{"compound": "WSe3SBr", "space_group": "P-1", "method": "ML-r²SCAN+rVV10", "estimated band gap [eV]": 1.3}
{"compound": "K3Sc4Te8", "space_group": "R-3m", "method": "ML-r²SCAN+rVV10", "estimated band gap [eV]": 0.0}
{"compound": "Cu₂MgNiO₅", "space_group": "Pna2₁", "method": "ML-r²SCAN+U", "estimated band gap [eV]": 0.5}
{"compound": "Y38Co3Cu15Bi3P4", "space_group": "R3", "method": "ML-DFT-r2SCAN", "estimated band gap [eV]": 0.0}
{"compound": "Al8Ti3N12", "space_group": "Cm", "method": "ML-DFT-r2SCAN", "estimated band gap [eV]": 1.7}
{"compound": "WFe₁₄Zn", "space_group": "Cmmm", "method": "ML-DFT-r2SCAN", "estimated band gap [eV]": 0.0}
{"compound": "Ti₃TaNb₄", "space_group": "Immm", "method": "ML-DFT-r2SCAN", "estimated band gap [eV]": 0.0}
{"compound": "CaNb₃AgCO₁₁", "space_group": "Pba2", "method": "ML-r²SCAN+U", "estimated band gap [eV]": 2.3}
{"compound": "Mn15V16CrO48", "space_group": "P1", "method": "ML-r²SCAN+U", "estimated band gap [eV]": 0.7}
{"compound": "BaCa3Hf6O16", "space_group": "P21/c", "method": "ML-r²SCAN0", "estimated band gap [eV]": 7.0}
{"compound": "K₂NaDy₂Co₄H₃O₉", "space_group": "Pmma", "method": "ML-DFT-r2SCAN", "remark": "4f levels left out", "estimated band gap [eV]": 1.0}
{"compound": "ordered Fe₃Si₃.₇₅Sn₁.₂₅", "space_group": "P2/m", "method": "ML-DFT-r2SCAN", "estimated band gap [eV]": 0.0}